* film of crystalline Zr3Mg on a-ZrO2: ML-r²SCAN (remark: a learned potential made the glass; this method failed a lab check) WF_eff 3.55 eV
* film of crystalline NiW on a-Al2O3: ML-r²SCAN (remark: a learned potential made the glass; this method failed a lab check) WF_eff 4.38 eV
* film of Sc3Hf on a-HfO2: ML-r²SCAN (remark: a learned potential made the glass; this method failed a lab check) WF_eff 3.37 eV
* film of crystalline Os3Nb on a-ZrO2: ML-r²SCAN (remark: a learned potential made the glass; this method failed a lab check) WF_eff 4.33 eV
* film of ZrW on a-HfO2: ML-r²SCAN (remark: a learned potential made the glass; this method failed a lab check) WF_eff 3.53 eV
* film of crystalline HfNbN2 on a-HfO2, with 4.5 interfacial O atoms per nm²: ML-r²SCAN (remark: a learned potential made the glass; this method failed a lab check) WF_eff 4.42 eV
* film of crystalline WYC2 on a-Al2O3, with 4.5 interfacial O atoms per nm²: ML-r²SCAN (remark: a learned potential made the glass; this method failed a lab check) WF_eff 3.73 eV
* film of InNi on a-Al2O3, with 2 interfacial O atoms per nm²: ML-r²SCAN (remark: a learned potential made the glass; this method failed a lab check) WF_eff 4.59 eV
* Al3W on amorphous HfO2: ML-r²SCAN (remark: a learned potential made the glass; this method failed a lab check) WF_eff 3.53 eV
* film of Sr3Au on a-ZrO2: ML-r²SCAN (remark: a learned potential made the glass; this method failed a lab check) WF_eff 3.54 eV
* crystalline Hf3ScN4 on amorphous Al2O3 with 2 O/nm² between them: ML-r²SCAN (remark: a learned potential made the glass; this method failed a lab check) WF_eff 3.62 eV
* film of IrTc on a-Al2O3, with 7 interfacial O atoms per nm²: ML-r²SCAN (remark: a learned potential made the glass; this method failed a lab check) WF_eff 6.00 eV
* crystalline Hf3TaN4 on amorphous HfSiO4: ML-r²SCAN (remark: a learned potential made the glass; this method failed a lab check) WF_eff 4.91 eV
* film of V3Ru on a-HfO2: ML-r²SCAN (remark: a learned potential made the glass; this method failed a lab check) WF_eff 3.87 eV
* film of Ru3Ta on a-SiO2: ML-r²SCAN (remark: a learned potential made the glass; this method failed a lab check) WF_eff 4.23 eV
* film of Cd3Fe on a-HfO2: ML-r²SCAN (remark: a learned potential made the glass; this method failed a lab check) WF_eff 3.81 eV
* film of CaTa on a-ZrO2, with 2 interfacial O atoms per nm²: ML-r²SCAN (remark: a learned potential made the glass; this method failed a lab check) WF_eff 3.51 eV
* Ba3Si on amorphous HfO2: ML-r²SCAN (remark: a learned potential made the glass; this method failed a lab check) WF_eff 3.22 eV
* film of crystalline FeN on a-Al2O3: ML-r²SCAN (remark: a learned potential made the glass; this method failed a lab check) WF_eff 4.28 eV
* film of crystalline TiAlN2 on a-Al2O3, with 2 interfacial O atoms per nm²: ML-r²SCAN (remark: a learned potential made the glass; this method failed a lab check) WF_eff 3.83 eV
* film of Cr3Ta on a-Al2O3: ML-r²SCAN (remark: a learned potential made the glass; this method failed a lab check) WF_eff 3.98 eV
* film of Lu3Hf on a-ZrO2: ML-r²SCAN (remark: a learned potential made the glass; this method failed a lab check) WF_eff 3.59 eV
* film of Mg3Ru on a-HfSiO4: ML-r²SCAN (remark: a learned potential made the glass; this method failed a lab check) WF_eff 3.68 eV
* film of crystalline W3TaC4 on a-ZrO2: ML-r²SCAN (remark: a learned potential made the glass; this method failed a lab check) WF_eff 4.04 eV
* film of crystalline Zr3BaC4 on a-HfO2: ML-r²SCAN (remark: a learned potential made the glass; this method failed a lab check) WF_eff 3.40 eV
* film of crystalline Ir3V on a-ZrO2: ML-r²SCAN (remark: a learned potential made the glass; this method failed a lab check) WF_eff 4.61 eV
* film of AuPd on a-Al2O3, with 7 interfacial O atoms per nm²: ML-r²SCAN (remark: a learned potential made the glass; this method failed a lab check) WF_eff 6.49 eV
* ReSc on amorphous Al2O3: ML-r²SCAN (remark: a learned potential made the glass; this method failed a lab check) WF_eff 3.42 eV
* film of largely disordered AgOs on a-ZrO2, with 4.5 interfacial O atoms per nm²: ML-r²SCAN (remark: a learned potential made the glass; this method failed a lab check) WF_eff 4.94 eV
* crystalline W3MoC4 on amorphous HfSiO4 with 2 O/nm² between them: ML-r²SCAN (remark: a learned potential made the glass; this method failed a lab check) WF_eff 5.14 eV
* film of crystalline V3Hf on a-HfO2, with 2 interfacial O atoms per nm²: ML-r²SCAN (remark: a learned potential made the glass; this method failed a lab check) WF_eff 3.59 eV
* Cu3Hf on amorphous HfO2: ML-r²SCAN (remark: a learned potential made the glass; this method failed a lab check) WF_eff 3.75 eV